Estimates for ideal, clean interfaces

* VP(10$\bar{1}$0) [P6$_3$/mmc] on top of ScVO$_4$(110) [I4$_1$/amd]: ML-r2SCAN+rVV10 (remark: this method failed a lab check: work of separation) work per unit area to separate the interface into two free surfaces 0.97 J m-2
* R-3 SbI3(0001) on P63mc ZnS(10-10) [4H polytype]: ML-r2SCAN+rVV10 work per unit area to separate the interface into two free surfaces 0.23 J m-2
* KYS$_2$(0001) [R$\bar{3}$m] on top of YPO$_4$(100) [I4$_1$/amd]: ML-r2SCAN+rVV10 work per unit area to separate the interface into two free surfaces 0.26 J m-2
* Ag(100) [Fm$\bar{3}$m] on top of ThIr$_5$(11$\bar{2}$1) [P6/mmm]: ML-r2SCAN+rVV10 work per unit area to separate the interface into two free surfaces 2.75 J m-2
* Hf(10$\bar{1}$0) [P6$_3$/mmc] on top of ZrNi$_3$(10$\bar{1}$1) [P6$_3$/mmc]: ML-r2SCAN+rVV10 work per unit area to separate the interface into two free surfaces 5.21 J m-2
* Pm-3m SmRh(111) on P4/mmm BaNb7O9(001): ML-r2SCAN+rVV10 work per unit area to separate the interface into two free surfaces 2.42 J m-2
* MoP(10$\bar{1}$1) [P$\bar{6}$m2] on top of RbNdSe$_2$(0001) [R$\bar{3}$m]: ML-r2SCAN+rVV10 (remark: this method failed a lab check: work of separation) work per unit area to separate the interface into two free surfaces 0.43 J m-2
* CuTe(001) [Pmmn] on top of YB$_2$(11$\bar{2}$0) [P6/mmm]: ML-r2SCAN+rVV10 work per unit area to separate the interface into two free surfaces 1.15 J m-2
* Co$_2$Al$_9$(001) [P2$_1$/c] on top of Cu$_2$GeS$_3$(010) [Cc]: ML-r2SCAN+rVV10 (remark: this method failed a lab check: work of separation) work per unit area to separate the interface into two free surfaces 1.52 J m-2
* I4/mcm CoSn2(110) on P-3m1 BaMg2As2(10-11): ML-r2SCAN+rVV10 (remark: this method failed a lab check: work of separation) work per unit area to separate the interface into two free surfaces 0.92 J m-2
* Bi(0001)/polar orthorhombic hafnia-type ZrO$_2$(100) interface: ML-r2SCAN+rVV10 (remark: this method failed a lab check: a work of adhesion's change between two substrates) reversible work per unit area to separate the interface into two free surfaces 0.38 J m-2
* Cr$_5$B$_3$(101) [I4/mcm] on top of Si(110) [Fd$\bar{3}$m]: ML-r2SCAN+rVV10 (remark: this method failed a lab check: work of separation) work per unit area to separate the interface into two free surfaces 4.22 J m-2
* Fm-3m Ir2P(110) on Cmcm BaPdS2(110): ML-r2SCAN+rVV10 (remark: this method failed a lab check: work of separation) work per unit area to separate the interface into two free surfaces 1.27 J m-2
* V$_2$AlC(0001) [P6$_3$/mmc] on top of Pt$_2$Ge(10$\bar{1}$1) [P$\bar{6}$2m]: ML-r2SCAN+rVV10 work per unit area to separate the interface into two free surfaces 4.77 J m-2
* Fm-3m ThN(100) on Pnma SrH2(100): ML-r2SCAN+rVV10 (remark: this method failed a lab check: work of separation) work per unit area to separate the interface into two free surfaces 1.24 J m-2
* P6/mmm BaAg5(10-10) on Fm-3m Au(111): ML-r2SCAN+rVV10 work per unit area to separate the interface into two free surfaces 2.05 J m-2
* PaAs$_2$(001) [P4/nmm] on top of SrNbO$_3$(101) [Pnma]: ML-r2SCAN+rVV10 work per unit area to separate the interface into two free surfaces 1.79 J m-2
* Pm(0001) [P6$_3$/mmc] on top of CdTe(111)B [F$\bar{4}$3m]: ML-r2SCAN+rVV10 (remark: this method failed a lab check: work of separation) work per unit area to separate the interface into two free surfaces 1.9 J m-2
* Pm-3m ScPd3(100) on R-3m NaTmS2(10-14): ML-r2SCAN+rVV10 (remark: this method failed a lab check: work of separation) work per unit area to separate the interface into two free surfaces 1.8 J m-2
* KLaO$_2$(0001) [R$\bar{3}$m] on top of ZnS(110) [F$\bar{4}$3m]: ML-r2SCAN+rVV10 work per unit area to separate the interface into two free surfaces 0.19 J m-2
* Fm-3m NiSi2(110) on I-42d CuBS2(101): ML-r2SCAN+rVV10 (remark: this method failed a lab check: work of separation) work per unit area to separate the interface into two free surfaces 1.29 J m-2
* TaAs(103) [I4$_1$md] on top of SrCN$_2$(01$\bar{1}$2) [R$\bar{3}$m]: ML-r2SCAN+rVV10 (remark: this method failed a lab check: work of separation) work per unit area to separate the interface into two free surfaces 0.65 J m-2
* SrS$_2$(112) [I4/mcm] on top of InPS$_4$(100) [I$\bar{4}$]: ML-r2SCAN+rVV10 work per unit area to separate the interface into two free surfaces 0.43 J m-2
* ScSi(111) [Cmcm] on top of GeO$_2$(110) [P4$_2$/mnm]: ML-r2SCAN+rVV10 (remark: this method failed a lab check: work of separation) work per unit area to separate the interface into two free surfaces 1.6 J m-2
* PbSe(110) [Fm$\bar{3}$m] on top of MgSe$_2$(100) [Pa$\bar{3}$]: ML-r2SCAN+rVV10 work per unit area to separate the interface into two free surfaces 0.39 J m-2
* CrN(100) [Fm$\bar{3}$m] on top of AgLaOS(001) [P4/nmm]: ML-r2SCAN+rVV10 work per unit area to separate the interface into two free surfaces 1.34 J m-2
* LiPd(10$\bar{1}$0) [P$\bar{6}$m2] on top of W$_2$B(001) [I4/mcm]: ML-r2SCAN+rVV10 work per unit area to separate the interface into two free surfaces 4.14 J m-2
* Ni$_2$Si(001) [Pnma] on top of ZrO$_2$(100) [P4$_2$/nmc]: ML-r2SCAN+rVV10 (remark: this method failed a lab check: work of separation) work per unit area to separate the interface into two free surfaces 1.74 J m-2
* LaMg(110) [Pm$\bar{3}$m] on top of MoO$_2$(100) [P4$_2$/mnm]: ML-r2SCAN+rVV10 work per unit area to separate the interface into two free surfaces 2.71 J m-2
* TiAl(001) [P4/mmm] on top of NbGe$_2$(10$\bar{1}$1) [P6$_2$22]: ML-r2SCAN+rVV10 work per unit area to separate the interface into two free surfaces 3.96 J m-2
* YPt$_3$(111) [Pm$\bar{3}$m] on top of Ca$_2$SnO$_4$(010) [Pbam]: ML-r2SCAN+rVV10 (remark: this method failed a lab check: work of separation) work per unit area to separate the interface into two free surfaces 2.12 J m-2
* K(110)/Nb$_2$C(01$\bar{1}$1) interface: ML-r2SCAN+rVV10 (remark: this method has passed no lab check, and failed one on pairs that react) reversible work per unit area to separate the interface into two free surfaces 0.9 J m-2